Estimates for ideal, clean interfaces

[surrogate r2SCAN+rVV10] fcc aluminum(100)/rhombohedral molybdenum disulfide (0001) interface (remark: this method failed a lab check: work of separation): work of separation = 0.4 J m⁻²
[surrogate r2SCAN+rVV10] monoclinic copper germanium sulfide (010)/cubic barium fluoride (111) interface: work of separation = 0.6 J m⁻²
[surrogate r2SCAN+rVV10] iridium(001)/Hf-terminated strontium hafnate (101) (remark: this method failed a lab check: a work of adhesion's change between two substrates): work of separation = 1.9 J m⁻²
[surrogate r2SCAN+rVV10] P213 PdGa(100) on Fm-3m Ni(100): work of separation = 4.1 J m⁻²